Values estimated by a neural network for known or invented materials:

[ML-r2SCAN+rVV10] SnS₂ (0001) grown on Pb₂O₃ (101̄) (remark: this method failed a lab check): work of separation = 0.29 J/m²
[ML-r2SCAN] TaIr on an amorphous HfO₂ substrate (remark: a learned potential made the glass; this method failed a lab check): effective work function = 3.98 eV
[ML-r2SCAN with HSE06 band edges] Ga₂AsSb (110)/ZrCr₂ interface (remark: this method failed a lab check): electron barrier = 0.08 eV
[ML-r2SCAN+rVV10] NiAgHg₂Te₄Pd (space group R3̄m, rhombohedral): estimated band gap = 0.00 eV
[ML-r2SCAN] Nb₃₆AuSi₁₇C₁₈ (space group R3m, rhombohedral): shear modulus = 113 GPa
[ML-DD-RSH-CAM] Rb₂TeCl₂F₄ (space group I4/mmm, tetragonal), V_{Te} center (remark: further charges may be stable): transition level above valence band (0/-1) = 2.70 eV
[ML-r2SCAN, from the Fermi surface] Na₂LiIr₄ (space group R3̄m, rhombohedral): mean plasma frequency = 5.03 eV
[ML-r2SCAN] TiTa₂VC₂ (space group P3m1, trigonal): plasma frequency = 3.32 eV
[ML-r2SCAN] Bi₃Pd on an amorphous SiO₂ substrate (remark: a learned potential made the glass): unrelaxed work of separation = 0.04 J/m²
[ML-r2SCAN+rVV10] VCo₂SnTe₂Pd(010) surface (space group P1, triclinic): surface energy = 0.93 J/m²
[ML-HSE06 with spin–orbit coupling] In₀.₀₆₂₅Al₀.₀₆₂₅Ga₀.₈₇₅As₀.₆₂₅P₀.₃₁₂₅Sb₀.₀₆₂₅/Ge heterostructure on a (110) GaAs substrate (remark: this method failed a lab check): hole barrier from the first layer into the second = -0.62 eV
[ML-r2SCAN] Y₃Al₁₅Co₁₀Pt₃ (space group C2/m, monoclinic): formation energy = -0.61 eV per atom